A fitted model's guesses for materials that may not exist (not simulated directly):

compound; space group; system; method; remark; transition level ε(−/0) measured from the VBM [eV]
Os2Si3; Pbcn; Al on Si's site; ML-DD-RSH-CAM; further charges may be stable; 0.00
Sr₂AlGeP; P2₁/m; oxygen atom occupying a phosphorus lattice site; ML-HSE06 hybrid DFT; further charges may be stable; 0.80
calcium nitride fluoride (Ca₂NF); Fd-3m; sulfur atom occupying a fluorine lattice site; ML-r2SCAN with HSE06 band edges; further charges may be stable; 0.71
Na₂Sn(NH₂)₆; R-3; sodium-site vacancy; ML-DD-RSH-CAM; further charges may be stable; 2.67
magnesium hafnium oxide (MgHf₂O₅); Cmcm; chlorine atom occupying an oxygen lattice site; ML-r2SCAN with HSE06 band edges; further charges may be stable; 5.82
CaTe₂O₅; P2₁/c; nitrogen atom occupying a tellurium lattice site; ML-r2SCAN with HSE06 band edges; further charges may be stable; 1.82
YAl3(BO3)4; R32; Zn on Y's site; ML-HSE06 hybrid DFT; further charges may be stable; 0.78
zinc germanium phosphide (ZnGeP₂); I-42d; phosphorus-site vacancy; ML-DD-RSH-CAM; further charges may be stable; 0.89
Ba2Bi2O5; P21/c; Bi on Ba's site; ML-r2SCAN with HSE06 band edges; further charges may be stable; 2.52
barium zinc oxide (BaZn₃O₄); Cm; nitrogen atom occupying an oxygen lattice site; ML-HSE06 hybrid DFT; further charges may be stable; 1.40
Ca₄Al₂Si₂O₁₁; C2; nitrogen atom occupying an oxygen lattice site; ML-DD-RSH-CAM; further charges may be stable; 2.99
Sr3WN4; Pmn21; Nb on W's site; ML-r2SCAN with HSE06 band edges; further charges may be stable; 0.85
LaPS; Pnma; nitrogen atom occupying a sulfur lattice site; ML-r2SCAN with HSE06 band edges; further charges may be stable; 0.38
potassium lanthanum telluride (KLaTe₂); R-3m; antimony atom occupying a tellurium lattice site; ML-r2SCAN+rVV10 with HSE06 band edges; further charges may be stable; 0.84
BaSc₂Si₃O₁₀; P2₁/m; potassium atom occupying a barium lattice site; ML-r2SCAN with HSE06 band edges; further charges may be stable; 1.39
strontium gallium tantalate (Sr₂GaTaO₆); C2/m; oxygen-site vacancy; ML-DD-RSH-CAM; further charges may be stable; 5.70